# Predictions of a model fitted to DFT for known or invented materials (not simulated directly)

| Crystal | Space group | Functional | Plasma frequency [eV] |
|---|---|---|---|
| La-Y-Sc-Ti compound La2YSc2Ti | R-3m | ML-r2SCAN | 2.35 |